# Estimates from a network trained on simulations for real and hypothetical materials (not first-principles results)

Compound & Symmetry & System & Functional & Energy of formation [eV] \\
\hline
YCu₃Ru₄O₁₂ & Im3̄ & neutral Y monovacancy (V_Y), Y-rich & ML-r2SCAN meta-GGA & 7.79 \\
scandium carbodiimide (Sc₂(CN₂)₃) & C2/m & neutral Sc monovacancy (V_Sc), Sc-rich & ML-r2SCAN meta-GGA & 10.55 \\
Hf₃SnO₂(AsO₄)₄ & Cm & neutral O monovacancy (V_O), O-rich & ML-r2SCAN meta-GGA & 2.00 \\
Na₂LiNp₃S₆ & C2/m & neutral S monovacancy (V_S), S-rich & ML-r2SCAN+rVV10 & 4.72 \\
TlBa2(OH)7 & C2/c & neutral O vacancy, O-rich & ML-r2SCAN meta-GGA & 1.55 \\
Cd₂TeS & P3m1 & neutral Cd monovacancy (V_Cd), Cd-rich & ML-r2SCAN+rVV10 & 2.45 \\
KDP (KH₂PO₄) & Pma2 & neutral O monovacancy (V_O), O-rich & ML-r2SCAN meta-GGA & 3.70 \\
LiPbVO₄ & P2₁/m & neutral O monovacancy (v_O), O-rich & ML-r2SCANh & 4.79 \\